{"formula": "monoclinic K₃YSF₁₀", "sg": "C2/c", "xc": "ML-r²SCAN0", "static dielectric constant κ": 7.2}
{"formula": "monoclinic Ba₄Ca₄SnGeAs₈", "sg": "P2₁", "xc": "ML-r²SCAN and r²SCAN+rVV10", "static dielectric constant κ": 17.4}
{"formula": "monoclinic Rb₂Ni₂TeO₅", "sg": "P2₁/m", "xc": "ML-r²SCAN+U", "static dielectric constant κ": 9.1}
{"formula": "monoclinic SnCuScSe₃", "sg": "P2₁/m", "xc": "ML-r²SCAN", "static dielectric constant κ": 40.1}
{"formula": "orthorhombic K₆VFe₂Si₆O₂₄", "sg": "Fmm2", "xc": "ML-r²SCAN+U, with HSE06's ε∞", "static dielectric constant κ": 6.7}
{"formula": "tetragonal BaMn₃CuSi₄S₁₆", "sg": "I-4", "xc": "ML-r²SCAN and r²SCAN+rVV10", "static dielectric constant κ": 12.3}
{"formula": "triclinic Y₈As₇PS₂O₂₂", "sg": "P-1", "xc": "ML-r²SCAN+D4", "static dielectric constant κ": 11.8}
{"formula": "monoclinic UAl₂O₆", "sg": "C2/c", "xc": "ML-r²SCAN and r²SCAN+rVV10", "static dielectric constant κ": 9.8}